Surrogate-model predictions

[ML-predicted r²SCAN+rVV10] D88 pentatitanium trisilicide (10-10) on a tetragonal molybdenum dioxide (101) substrate: ideal work of separation = 3.9 J m⁻²
[ML-predicted r²SCAN+rVV10] D03 LaMg3 (100) on a pyrochlore lanthanum stannate (100) substrate (remark: this method failed a lab check: work of separation): ideal work of separation = 3.8 J m⁻²
[ML-predicted r²SCAN+rVV10] hexagonal Hf5Ge3 (10-10) on an α-W (100) substrate: ideal work of separation = 5.3 J m⁻²
[ML-predicted r²SCAN+rVV10] Fm-3m TaC(100) on F-43m GaN(100) (remark: this method failed a lab check: work of separation): ideal work of separation = 3.5 J m⁻²
[ML-predicted r²SCAN+rVV10] indium (101) on platinum silicide (210) (MnP structure) (remark: this method has passed no lab check, and failed one on pairs that react): ideal work of separation = 1.6 J m⁻²
[ML-predicted r²SCAN+rVV10] monoclinic Pd5B2 (100) on a L12 TmIn3 (111) substrate: ideal work of separation = 2.8 J m⁻²
[ML-predicted r²SCAN+rVV10] face-centered cubic platinum (110) on a cubic Cu3VS4 (110) substrate (remark: this method failed a lab check: work of separation): ideal work of separation = 2 J m⁻²
[ML-predicted r²SCAN+rVV10] Cu(111) on NaCl(110) (rock salt structure) (remark: this method failed a lab check: a work of adhesion's change between two substrates): ideal work of separation = 0.6 J m⁻²
[ML-predicted r²SCAN+rVV10] tetragonal Ti3Ge (101) on an orthorhombic Ir2Si (001) substrate: ideal work of separation = 4.7 J m⁻²
[ML-predicted r²SCAN+rVV10] tetragonal barium titanate (210) on a tetragonal tin dioxide (100) substrate: ideal work of separation = 1 J m⁻²
[ML-predicted r²SCAN+rVV10] γ-Mg2GeO4 (110) on a hexagonal SrP (10-10) substrate: ideal work of separation = 2.4 J m⁻²
[ML-predicted r²SCAN+rVV10] tetragonal chromium dioxide (100) on a tetragonal NbPd3 (101) substrate: ideal work of separation = 3.6 J m⁻²
[ML-predicted r²SCAN+rVV10] orthorhombic Hf3AlN (021) on a hexagonal cadmium (10-11) substrate: ideal work of separation = 2.6 J m⁻²
[ML-predicted r²SCAN+rVV10] I4/mcm Pt3Ge(101) on P-3m1 SrMg2Bi2(0001) (remark: this method failed a lab check: work of separation): ideal work of separation = 1.8 J m⁻²
[ML-predicted r²SCAN+rVV10] Im-3m Na(110) on Cmcm MgTi2O5(110) (remark: this method failed a lab check: work of separation): ideal work of separation = 0.8 J m⁻²
[ML-predicted r²SCAN+rVV10] cubic SrMg (110) on an orthorhombic barium zinc fluoride (010) substrate (remark: this method failed a lab check: work of separation): ideal work of separation = 0.8 J m⁻²
[ML-predicted r²SCAN+rVV10] tetragonal diplatinum silicide (101) on a 4H-CdBr2 (0001) substrate (remark: this method failed a lab check: work of separation): ideal work of separation = 0.5 J m⁻²
[ML-predicted r²SCAN+rVV10] rhombohedral SrSn2As2 (0001) on a monoclinic titanium monoxide (20-1) substrate: ideal work of separation = 0.9 J m⁻²
[ML-predicted r²SCAN+rVV10] tetragonal VNi3 (001) on a monoclinic Cu6Sn5 (001) substrate: ideal work of separation = 3.1 J m⁻²
[ML-predicted r²SCAN+rVV10] monoclinic Ta2Se3 (10-1) on a cubic boron phosphide (100) substrate (remark: this method failed a lab check: work of separation): ideal work of separation = 0.8 J m⁻²
[ML-predicted r²SCAN+rVV10] cubic PdCu3 (110) on a cubic calcium fluoride (110) substrate (remark: this method failed a lab check: work of separation): ideal work of separation = 1 J m⁻²
[ML-predicted r²SCAN+rVV10] P63/mmc CuS(0001) on I-42d CuAlSe2(101) (remark: this method failed a lab check: work of separation): ideal work of separation = 0.7 J m⁻²
[ML-predicted r²SCAN+rVV10] antifluorite diiridium phosphide (100) on a CsCl-type YAg (100) substrate: ideal work of separation = 4.8 J m⁻²
[ML-predicted r²SCAN+rVV10] orthorhombic LiC (101) on a trigonal Rb2PtC2 (10-10) substrate: ideal work of separation = 0.3 J m⁻²
[ML-predicted r²SCAN+rVV10] tetragonal diiron boride (001) on a t-ZrO2 (001) substrate (remark: this method failed a lab check: work of separation): ideal work of separation = 2 J m⁻²
[ML-predicted r²SCAN+rVV10] orthorhombic scandium monosilicide (010) on a tetragonal Mo3B2 (100) substrate: ideal work of separation = 3.1 J m⁻²
[ML-predicted r²SCAN+rVV10] cubic Sc3InN (111) on a cubic germanium (111) substrate (remark: this method failed a lab check: work of separation): ideal work of separation = 2.6 J m⁻²
[ML-predicted r²SCAN+rVV10] pyrite copper disulfide (100) on a tetragonal CoPt (001) substrate: ideal work of separation = 2.8 J m⁻²
[ML-predicted r²SCAN+rVV10] cubic SrHg (100) on a tetragonal AgLaOS (001) substrate (remark: this method failed a lab check: work of separation): ideal work of separation = 2.3 J m⁻²
[ML-predicted r²SCAN+rVV10] monoclinic arsenic triselenide (010) on a tetragonal dysprosium oxytelluride (101) substrate: ideal work of separation = 0.5 J m⁻²
[ML-predicted r²SCAN+rVV10] face-centered cubic silver (111) on a rhombohedral Bi3Se4 (0001) substrate: ideal work of separation = 0.7 J m⁻²
[ML-predicted r²SCAN+rVV10] lithium (110) on Mg-terminated potassium magnesium fluoride (001) (cubic perovskite structure) (remark: this method failed a lab check: a work of adhesion's change between two substrates): ideal work of separation = 0.6 J m⁻²